| Crystal | Symmetry | Functional | Energy of formation [eV/atom] |
|---|---|---|---|
| Ir2Pd4BiSi3 | P-4m2 | ML-r2SCAN | -0.50 |
| YInN2 | Pna2_1 | ML-r2SCAN | -0.93 |